Estimates, from a fitted model

ML-estimated bulk modulus [gigapascals]
PtP2Se6, 26.0
AlEu3AsO7, 120
ZnGeSb2, 57
P2Br3, 10.2
Mn2YO4 [C2/m, monoclinic], 144
CdBa3TeS3, 42.6
LaNaTe2O8 [C2/m, monoclinic], 85
Ba2MnAg1.854Se1.6Te0.4O2, 58